Machine-learning estimates, not calculations

crystal; theory; remark; result
cubic LaAlO3 (110) on a cubic GaSb (110) substrate; estimated r2SCAN+rVV10; -; ideal work of separation (W_sep) 0.5 J/m2
cubic LaRh2 (100) on a hexagonal TiSe (10-10) substrate; estimated r2SCAN+rVV10; -; ideal work of separation (W_sep) 2.1 J/m2
tetragonal CuAl2 (110) on a cubic Cs2TeCl6 (111) substrate; estimated r2SCAN+rVV10; this method failed a lab check: work of separation; ideal work of separation (W_sep) 0.5 J/m2
rhombohedral AlF3 (11-20) on an orthorhombic BiInO3 (010) substrate; estimated r2SCAN+rVV10; -; ideal work of separation (W_sep) 1.2 J/m2
triclinic HfZrO4 (001) [baddeleyite (001)] on a vacancy-ordered double perovskite Cs2ZrCl6 (100) substrate; estimated r2SCAN+rVV10; -; ideal work of separation (W_sep) 0.3 J/m2
orthorhombic Ti9Se2 (010) on a hexagonal CdSe (10-10) substrate; estimated r2SCAN+rVV10; this method failed a lab check: work of separation; ideal work of separation (W_sep) 1.2 J/m2
Fm-3m ThSe(100) on Pna21 CdP2(100); estimated r2SCAN+rVV10; this method failed a lab check: work of separation; ideal work of separation (W_sep) 0.7 J/m2
η′-Cu6Sn5 (001) on an orthorhombic SrRuO3 (010) substrate; estimated r2SCAN+rVV10; -; ideal work of separation (W_sep) 1.7 J/m2
orthorhombic ZnSiN2 (100) on a trigonal BaMg2Sb2 (10-11) substrate; estimated r2SCAN+rVV10; -; ideal work of separation (W_sep) 1.3 J/m2
tetragonal ZrH2 (112) on a fcc Au (111) substrate; estimated r2SCAN+rVV10; -; ideal work of separation (W_sep) 2.3 J/m2
R32 Ni3Se2(01-12) on R-3m B6As(10-11); estimated r2SCAN+rVV10; this method failed a lab check: work of separation; ideal work of separation (W_sep) 1.4 J/m2
Ta2B (101) with a NiAl (110) overlayer; estimated r2SCAN+rVV10; this method has passed no lab check, and failed one on pairs that react; separation work 3.9 J/m2
tetragonal Bi2OS2 (001) on a tetragonal Si3Ge (210) [diamond structure (310)] substrate; estimated r2SCAN+rVV10; -; ideal work of separation (W_sep) 0.8 J/m2
FeB-type ZrGe (001) on a tetragonal Hf5Te4 (110) substrate; estimated r2SCAN+rVV10; -; ideal work of separation (W_sep) 1.4 J/m2
tetragonal FeNi (001) on an orthorhombic ScAlO3 (100) substrate; estimated r2SCAN+rVV10; this method failed a lab check: work of separation; ideal work of separation (W_sep) 2.5 J/m2
cubic ScPd3 (111) on a perovskite Ti3AlC (100) substrate; estimated r2SCAN+rVV10; -; ideal work of separation (W_sep) 3.3 J/m2
monoclinic BaBiO3 (010) on a cubic C (110) substrate; estimated r2SCAN+rVV10; -; ideal work of separation (W_sep) 2.2 J/m2
orthorhombic NiSi (011) on a monoclinic LaNbO4 (110) substrate; estimated r2SCAN+rVV10; this method failed a lab check: work of separation; ideal work of separation (W_sep) 1.1 J/m2
cubic LaS (100) on a hexagonal Ti2GaC (0001) substrate; estimated r2SCAN+rVV10; -; ideal work of separation (W_sep) 2.1 J/m2
Pnma Ni2Ge(001) on Fm-3m NaCl(100); estimated r2SCAN+rVV10; this method failed a lab check: work of separation; ideal work of separation (W_sep) 0.8 J/m2
tetragonal Ti5Se4 (110) on a hexagonal PtSb (10-10) substrate; estimated r2SCAN+rVV10; -; ideal work of separation (W_sep) 0.9 J/m2
cubic Pd3Sn (110) on a rhombohedral NiS (02-21) substrate; estimated r2SCAN+rVV10; -; ideal work of separation (W_sep) 2.2 J/m2
cubic RuGe (100) on a tetragonal Ca2ZnN2 (001) substrate; estimated r2SCAN+rVV10; -; ideal work of separation (W_sep) 1.9 J/m2
rhombohedral Pt2Te3 (0001) on an orthorhombic ZrPtGe (001) substrate; estimated r2SCAN+rVV10; -; ideal work of separation (W_sep) 1.4 J/m2